Values estimated by a neural network for known or invented materials:

crystal; symmetry; case; functional; remark; result
BeCO3; No. 167; (0001) surface plane; ML-r2SCAN; -; surface energy 0.46 J/m²
interface of β-Al1.5In0.5O3 with β-In0.25Ga1.75O3, (010) orientation, at the in-plane lattice constant of β-AlIn0.5Ga0.5O3; -; -; an ML model of a dielectric-dependent hybrid with spin–orbit coupling; this method failed a lab check; hole barrier from the first layer into the second -0.22 eV
Pd; No. 141; dilute solid solution of selenium; ML-r2SCAN; -; heat of solution from its element -0.15 eV
RuAu; No. 187; (0001) surface plane; ML-PBEsol; -; surface energy 1.11 J/m²
(PH4)Cl·3HF; R3; (10-11) surface; ML-r2SCAN+rVV10; -; surface energy 0.11 J/m²
Sr2PtTeO6; No. 12; -; ML-HSE06; -; predicted band gap 3.18 eV
Pt; No. 225; dilute solid solution of gold; ML-r2SCAN; -; heat of solution from its element 0.22 eV
NbVRu2; No. 225; (221) surface plane; ML-r2SCAN; -; surface energy 2.47 J/m²
amorphous AsSbSe (atomic ratio As:Sb:Se = 21:27:52); -; -; ML-r2SCAN+rVV10; a learned potential made the glass; density 5.00 g/cm³
Ca2GaSbS5; No. 143; -; ML-r2SCAN+rVV10; -; energy of formation -1.37 eV per atom
Nd4Zn5Cu5Rh10; Cm; (010) surface; ML-RPBE; -; adsorption energy of O by RPBE -0.68 eV
B(TeO3)Br; No. 62; (210) surface plane; ML-r2SCAN+rVV10; -; ionization potential 7.08 eV
wurtz-stannite Cu2MgSiS4; -; Er on Cu's site, in the growth that favours it most; ML-r2SCAN with HSE06 band edges; further charges may be stable; formation energy with Fermi level in mid gap 3.91 eV
ZrSnAsP; No. 186; -; ML-r2SCAN; -; plasma frequency 2.58 eV
Mg2InAlO5; No. 63; -; ML-r2SCAN; -; predicted band gap 3.42 eV
ZnAlPS; No. 33; point defect Li(Zn), at the chemical potential limit most favorable to the defect; ML-r2SCAN+rVV10 with HSE06 band edges; further charges may be stable; formation energy with Fermi level in mid gap 0.33 eV
Au; Fm-3m; dilute Cu solute; ML-r2SCAN; -; heat of solution from its element 0.02 eV
Ni2TiO4; No. 227; neutral point defect Va(O), O-rich conditions; ML-r2SCAN; -; defect formation energy 5.36 eV
Ge4Se3S; No. 2; point defect Se(Ge), at the chemical potential limit most favorable to the defect; ML-r2SCAN+rVV10 with HSE06 band edges; further charges may be stable; formation energy with Fermi level in mid gap 1.85 eV
EuTb2S4; No. 122; (110) surface plane; ML-r2SCAN; -; surface energy 0.84 J/m²
interface of β-AlGaO3 with β-Al0.75Ga1.25O3, (001) orientation, at the in-plane lattice constant of β-Al0.5Ga1.5O3; -; -; an ML model of a dielectric-dependent hybrid with spin–orbit coupling; this method failed a lab check; hole barrier from the first layer into the second -0.05 eV
Cd(OCN)2; P-3m1; interstitial O; ML-DD-RSH-CAM; further charges may be stable; transition level above valence band (+1/0) 1.91 eV
amorphous Ta–Al–Y–O (21.1 at.% Ta, 6 at.% Al, 4.4 at.% Y and 68.5 at.% O); -; -; ML-r2SCAN with HSE06's shift; "a learned potential made the glass; this method failed a lab check"; predicted Tauc gap 4.82 eV
HgAl2SiSb4; I-4; (101) surface, from the bulk band edges; ML-r2SCAN+rVV10; -; ionization potential 4.73 eV
Li5Pt4; No. 164; -; ML-LDA; -; shear modulus 45.3 GPa
RuSi64; No. 215; -; ML-r2SCAN; without LO-TO splitting; top optical phonon 516 cm⁻¹
Na2Tl5Ag3Mg2Hg2S14; C222; (010) surface; ML-r2SCAN; -; surface energy 0.31 J/m²
RuBr3; No. 189; -; ML-r2SCAN; -; energy of formation -0.37 eV per atom
Sr2PtB; No. 11; (103) surface plane; ML-r2SCAN; -; surface energy 0.57 J/m²
VRhP4; No. 14; (001) surface plane; ML-RPBE; -; adsorption energy of N by RPBE 0.29 eV
TiN(001)–rock salt-structured CaO(001) interface; -; -; ML-r2SCAN+rVV10; this method failed a lab check; work of separation 0.63 J/m²
Ti0.6Eu0.4O1.8 deposited on 4H-SiC; -; -; ML-r2SCAN with hybrid band edges; "a learned potential made the glass; this method failed a lab check"; electron barrier -0.23 eV